| crystal | theory | remark | WF_eff [eV] |
|---|---|---|---|
| largely disordered IrTi on amorphous Al2O3 | ML-r2SCAN | a learned potential made the glass; this method failed a lab check | 4.13 |
| SiO2/crystalline WYN2 interface | ML-r2SCAN | a learned potential made the glass; this method failed a lab check | 3.59 |
| Cd3W on amorphous HfO2 with 4.5 O/nm² between them | ML-r2SCAN | a learned potential made the glass; this method failed a lab check | 4.54 |
| HfSiO4/Mo3Ta interface, with 7 interfacial O atoms per nm² | ML-r2SCAN | a learned potential made the glass; this method failed a lab check | 4.61 |
| crystalline V3MoC4 on amorphous ZrO2 | ML-r2SCAN | a learned potential made the glass; this method failed a lab check | 4.26 |
| ZrO2/crystalline Ta3MoN4 interface, with 7 interfacial O atoms per nm² | ML-r2SCAN | a learned potential made the glass; this method failed a lab check | 5.03 |
| HfO2/AuY interface, with 4.5 interfacial O atoms per nm² | ML-r2SCAN | a learned potential made the glass; this method failed a lab check | 3.62 |
| HfSiO4/CdHf interface, with 2 interfacial O atoms per nm² | ML-r2SCAN | a learned potential made the glass; this method failed a lab check | 3.99 |
| ZrO2/crystalline W3ZrN4 interface | ML-r2SCAN | a learned potential made the glass; this method failed a lab check | 4.24 |
| La3Ir on amorphous Al2O3 with 2 O/nm² between them | ML-r2SCAN | a learned potential made the glass; this method failed a lab check | 3.22 |
| Al2O3/Nb3Ta interface, with 4.5 interfacial O atoms per nm² | ML-r2SCAN | a learned potential made the glass; this method failed a lab check | 4.11 |
| HfO2/Co3In interface, with 4.5 interfacial O atoms per nm² | ML-r2SCAN | a learned potential made the glass; this method failed a lab check | 4.76 |
| HfO2/crystalline CuW interface | ML-r2SCAN | a learned potential made the glass; this method failed a lab check | 4.03 |
| HfO2/crystalline W3Rh interface, with 4.5 interfacial O atoms per nm² | ML-r2SCAN | a learned potential made the glass; this method failed a lab check | 4.50 |
| HfO2/AuNb interface | ML-r2SCAN | a learned potential made the glass; this method failed a lab check | 4.17 |
| HfO2/crystalline NbTaC2 interface, with 2 interfacial O atoms per nm² | ML-r2SCAN | a learned potential made the glass; this method failed a lab check | 4.81 |
| HfO2/crystalline NbYC2 interface, with 4.5 interfacial O atoms per nm² | ML-r2SCAN | a learned potential made the glass; this method failed a lab check | 3.53 |
| largely disordered TaY on amorphous Al2O3 | ML-r2SCAN | a learned potential made the glass; this method failed a lab check | 3.33 |
| SiO2/Co3Be interface | ML-r2SCAN | a learned potential made the glass; this method failed a lab check | 4.18 |
| SiO2/HfAu interface | ML-r2SCAN | a learned potential made the glass; this method failed a lab check | 4.05 |
| HfSiO4/In3Ca interface | ML-r2SCAN | a learned potential made the glass; this method failed a lab check | 3.70 |
| Al2O3/crystalline HfTi interface | ML-r2SCAN | a learned potential made the glass; this method failed a lab check | 3.60 |
| Al2O3/crystalline Be3Al interface | ML-r2SCAN | a learned potential made the glass; this method failed a lab check | 3.84 |
| TiN on amorphous ZrO2 | ML-r2SCAN | a learned potential made the glass; this method failed a lab check | 3.64 |